Surrogate-model predictions

Crystal & Theory & Remark & Interfacial work of separation [J m-2] \\
\hline
Ag(111) on WO2(100) (tugarinovite structure) & estimated r2SCAN+rVV10 & this method has passed no lab check, and failed one on pairs that react & 1.12 \\
ZrPtGe(001) deposited on AlP(111)B & estimated r2SCAN+rVV10 & this method failed a lab check: work of separation & 2.48 \\